Machine-learning estimates, not calculations

tetragonal KrF2(112) grown on hexagonal LaSeF(10-12) by ML-estimated r2SCAN+rVV10 -> work of interfacial separation 1.89 J/m2
Zn(0001)–CaF2(110) interface by ML-estimated r2SCAN+rVV10 (remark: this method failed a lab check: a work of adhesion's change between two substrates) -> work of separation (WoS) 0.48 J/m2
P42/mnm MgF2(100) on Pnma LaYO3(100) by ML-estimated r2SCAN+rVV10 -> work of interfacial separation 1.11 J/m2
cubic Fe(100) grown on orthorhombic Ag2O3(010) by ML-estimated r2SCAN+rVV10 (remark: this method failed a lab check: work of separation) -> work of interfacial separation 6 J/m2
hexagonal WC(10-10) grown on cubic Co2FeAl(100) by ML-estimated r2SCAN+rVV10 -> work of interfacial separation 5.95 J/m2
Pbcn AlTaO4(010) on Pm-3m Ca3PN(110) by ML-estimated r2SCAN+rVV10 -> work of interfacial separation 0.99 J/m2
F-43m NbFeSb(100) on Pm-3m BaZrO3(100) by ML-estimated r2SCAN+rVV10 -> work of interfacial separation 1.54 J/m2
rhombohedral LaCuO3(11-20) grown on monoclinic Pd5B2(100) by ML-estimated r2SCAN+rVV10 -> work of interfacial separation 2.45 J/m2
tetragonal VNi3(112) grown on cubic PbS(111) by ML-estimated r2SCAN+rVV10 (remark: this method failed a lab check: work of separation) -> work of interfacial separation 1.1 J/m2
cubic Al(111) grown on cubic HoRh(111) by ML-estimated r2SCAN+rVV10 -> work of interfacial separation 3.6 J/m2
R-3m CuAlO2(11-20) on R-3m RbLuO2(0001) by ML-estimated r2SCAN+rVV10 -> work of interfacial separation 0.35 J/m2
C2/m Ni3Sn4(001) on Fm-3m CrN(100) by ML-estimated r2SCAN+rVV10 (remark: this method failed a lab check: work of separation) -> work of interfacial separation 1.75 J/m2
tetragonal Nb4O5(101) grown on tetragonal VNi3(112) by ML-estimated r2SCAN+rVV10 -> work of interfacial separation 2.66 J/m2
tetragonal SnO2(100) grown on orthorhombic LiC(101) by ML-estimated r2SCAN+rVV10 -> work of interfacial separation 0.87 J/m2
P63/mmc Sm(0001) on R-3m MgB9N(0001) by ML-estimated r2SCAN+rVV10 (remark: this method failed a lab check: work of separation) -> work of interfacial separation 2.64 J/m2
P-3m1 HfTe2(0001) on P63/mmc PdTe(10-10) by ML-estimated r2SCAN+rVV10 -> work of interfacial separation 0.28 J/m2
cubic Sc3InN(100) grown on cubic NdSb(100) by ML-estimated r2SCAN+rVV10 -> work of interfacial separation 2.05 J/m2
monoclinic NbSb2(20-1) grown on cubic MgSc2S4(100) by ML-estimated r2SCAN+rVV10 (remark: this method failed a lab check: work of separation) -> work of interfacial separation 0.65 J/m2
Fm-3m Co2MnGa(111) on Pm-3n V3Ge(111) by ML-estimated r2SCAN+rVV10 -> work of interfacial separation 5.64 J/m2
tetragonal Ti5Si4(100) grown on tetragonal Pt2Si(101) by ML-estimated r2SCAN+rVV10 -> work of interfacial separation 3.73 J/m2
R3c BiFeO3(11-20) on Fd-3m MgAl2O4(110) by ML-estimated r2SCAN+rVV10 -> work of interfacial separation 2.95 J/m2
cubic ScS(100) grown on cubic BaSnO3(100) by ML-estimated r2SCAN+rVV10 (remark: this method failed a lab check: work of separation) -> work of interfacial separation 2.47 J/m2
Fm-3m Cu(110) on I4/mcm TiSb2(110) by ML-estimated r2SCAN+rVV10 -> work of interfacial separation 2.34 J/m2
cubic AgSbF6(100) grown on cubic RbBr(100) by ML-estimated r2SCAN+rVV10 -> work of interfacial separation 0.51 J/m2
Fd-3m Ti2C(110) on Fm-3m Pb(111) by ML-estimated r2SCAN+rVV10 -> work of interfacial separation 2.72 J/m2
Cmcm ScSi(010) on P63mc AlN(11-20) by ML-estimated r2SCAN+rVV10 (remark: this method failed a lab check: work of separation) -> work of interfacial separation 1.59 J/m2
Sr(001)–MoN-terminated MoN(11−20) interface by ML-estimated r2SCAN+rVV10 (remark: this method has passed no lab check, and failed one on pairs that react) -> work of separation (WoS) 1.79 J/m2
cubic Ta(110) grown on tetragonal In(001) by ML-estimated r2SCAN+rVV10 -> work of interfacial separation 2.69 J/m2
hexagonal ZrB2(10-11) grown on cubic Ni(100) by ML-estimated r2SCAN+rVV10 -> work of interfacial separation 4.17 J/m2
cubic LaNi2(100) grown on tetragonal LiOH(001) by ML-estimated r2SCAN+rVV10 (remark: this method failed a lab check: work of separation) -> work of interfacial separation 0.83 J/m2
cubic HfO2(110) grown on trigonal CaSb2O6(10-12) by ML-estimated r2SCAN+rVV10 -> work of interfacial separation 1.82 J/m2
Fm-3m Cs2PbCl6(111) on P63/m Si3N4(0001) by ML-estimated r2SCAN+rVV10 -> work of interfacial separation 1.44 J/m2